Estimated by a model fitted to DFT

surrogate HSE06 predicts that substitutional Nb on the Hf site and the C_Hf substitutional defect side by side in monoclinic HfO2 (remark: shallow levels aren't counted) has a ε(+1/-1) above the valence band maximum of 3.93 eV.

ML-predicted HSE06 gives a single Ta atom replacing B next to the C_N substitutional defect in cubic BN (remark: shallow levels aren't counted) a ε(+1/0) − E_V of 4.36 eV.